ML-r²SCAN+rVV10 with HSE06 band edges gives Ag(100)/ML Bi<sub>2</sub>Te<sub>3</sub> (remark: this method failed a lab check) a barrier height Φ<sub>Bn</sub> of -0.81 eV.
ML-r²SCAN+rVV10 with HSE06 band edges gives monolayer GeS on Sb(01-12) (remark: this method failed a lab check) a barrier height Φ<sub>Bn</sub> of 1.14 eV.
ML-r²SCAN+rVV10 with HSE06 band edges predicts that monolayer ZrS2 on TiN(100) (remark: this method failed a lab check) has a barrier height Φ<sub>Bn</sub> of 0.28 eV.
ML-r²SCAN+rVV10 with HSE06 band edges gives Sb(01-12)/ML MoSSe (Se side down) (remark: this method failed a lab check) a barrier height Φ<sub>Bn</sub> of 0.71 eV.
ML-r²SCAN+rVV10 with HSE06 band edges gives VTe<sub>2</sub>/ML SnO (remark: this method failed a lab check) a barrier height Φ<sub>Bn</sub> of 2.52 eV.
ML-r²SCAN+rVV10 with HSE06 band edges predicts that Cu(110)/ML phosphorene (remark: this method failed a lab check) has a barrier height Φ<sub>Bn</sub> of 0.44 eV.
ML-r²SCAN+rVV10 with HSE06 band edges predicts that AuIn<sub>2</sub>(111)/ML ZrNCl (remark: this method failed a lab check) has a barrier height Φ<sub>Bn</sub> of 0.16 eV.
ML-r²SCAN+rVV10 with HSE06 band edges gives ZrN(100)/ML Bi<sub>2</sub>Te<sub>3</sub> (remark: this method failed a lab check) a barrier height Φ<sub>Bn</sub> of -0.89 eV.
ML-r²SCAN+rVV10 with HSE06 band edges gives Ag(100)/ML h-BN (remark: this method failed a lab check) a barrier height Φ<sub>Bn</sub> of 2.47 eV.
ML-r²SCAN+rVV10 with HSE06 band edges predicts that Pt<sub>3</sub>Sn(111)/ML SnSe (remark: this method failed a lab check) has a barrier height Φ<sub>Bn</sub> of 0.91 eV.
ML-r²SCAN+rVV10 with HSE06 band edges gives Ru(10-11)/ML WSi<sub>2</sub>N<sub>4</sub> (remark: this method failed a lab check) a barrier height Φ<sub>Bn</sub> of 0.61 eV.
ML-r²SCAN+rVV10 with HSE06 band edges predicts that monolayer SnS on Sb(0001) (remark: this method failed a lab check) has a barrier height Φ<sub>Bn</sub> of 1.09 eV.
ML-r²SCAN+rVV10 with HSE06 band edges predicts that Cu(100)/ML antimonene (remark: this method failed a lab check) has a barrier height Φ<sub>Bn</sub> of 0.74 eV.
ML-r²SCAN+rVV10 with HSE06 band edges gives RhTe<sub>2</sub>/ML HfS<sub>2</sub> (remark: this method failed a lab check) a barrier height Φ<sub>Bn</sub> of 0.33 eV.
ML-r²SCAN+rVV10 with HSE06 band edges gives TiS<sub>2</sub>/ML h-BN (remark: this method failed a lab check) a barrier height Φ<sub>Bn</sub> of 3.99 eV.
ML-r²SCAN+rVV10 with HSE06 band edges predicts that Mo(111)/ML SnSe<sub>2</sub> (remark: this method failed a lab check) has a barrier height Φ<sub>Bn</sub> of 0.34 eV.
ML-r²SCAN+rVV10 with HSE06 band edges gives Co(0001)/ML ZrS<sub>3</sub> (remark: this method failed a lab check) a barrier height Φ<sub>Bn</sub> of 0.16 eV.
ML-r²SCAN+rVV10 with HSE06 band edges gives IrTe<sub>2</sub>/ML InSe (remark: this method failed a lab check) a barrier height Φ<sub>Bn</sub> of 0.84 eV.
ML-r²SCAN+rVV10 with HSE06 band edges predicts that NiAl(110)/ML BiOI (remark: this method failed a lab check) has a barrier height Φ<sub>Bn</sub> of -0.17 eV.
ML-r²SCAN+rVV10 with HSE06 band edges gives Ta(110)/ML GaS (remark: this method failed a lab check) a barrier height Φ<sub>Bn</sub> of 1.61 eV.
ML-r²SCAN+rVV10 with HSE06 band edges gives NbS<sub>2</sub>/ML BiOCl (remark: this method failed a lab check) a barrier height Φ<sub>Bn</sub> of 1.57 eV.
ML-r²SCAN+rVV10 with HSE06 band edges predicts that NbC(100)/ML ZrSe<sub>2</sub> (remark: this method failed a lab check) has a barrier height Φ<sub>Bn</sub> of 0.23 eV.
ML-r²SCAN+rVV10 with HSE06 band edges predicts that Pd(100)/ML HfSe<sub>2</sub> (remark: this method failed a lab check) has a barrier height Φ<sub>Bn</sub> of 0.39 eV.
ML-r²SCAN+rVV10 with HSE06 band edges gives monolayer MoSSe (Se side down) on RhTe2 (remark: this method failed a lab check) a barrier height Φ<sub>Bn</sub> of 1.19 eV.
ML-r²SCAN+rVV10 with HSE06 band edges predicts that monolayer α-In2Se3 (octahedral In down) on In(101) (remark: this method failed a lab check) has a barrier height Φ<sub>Bn</sub> of -0.55 eV.
ML-r²SCAN+rVV10 with HSE06 band edges predicts that Ni(111)/ML Bi<sub>2</sub>Te<sub>3</sub> (remark: this method failed a lab check) has a barrier height Φ<sub>Bn</sub> of -0.73 eV.
ML-r²SCAN+rVV10 with HSE06 band edges predicts that monolayer BiOCl on ZrSiSe (remark: this method failed a lab check) has a barrier height Φ<sub>Bn</sub> of 0.22 eV.
ML-r²SCAN+rVV10 with HSE06 band edges gives monolayer antimonene on Ag(111) (remark: this method failed a lab check) a barrier height Φ<sub>Bn</sub> of 0.59 eV.
ML-r²SCAN+rVV10 with HSE06 band edges predicts that monolayer BiOBr on Tl(0001) (remark: this method failed a lab check) has a barrier height Φ<sub>Bn</sub> of -0.52 eV.
ML-r²SCAN+rVV10 with HSE06 band edges predicts that monolayer PtS2 on HfTe2 (remark: this method failed a lab check) has a barrier height Φ<sub>Bn</sub> of 0.68 eV.
ML-r²SCAN+rVV10 with HSE06 band edges gives monolayer ZrNCl on Re(10-10) (remark: this method failed a lab check) a barrier height Φ<sub>Bn</sub> of 0.10 eV.
ML-r²SCAN+rVV10 with HSE06 band edges gives VTe<sub>2</sub>/ML PtSe<sub>2</sub> (remark: this method failed a lab check) a barrier height Φ<sub>Bn</sub> of 0.81 eV.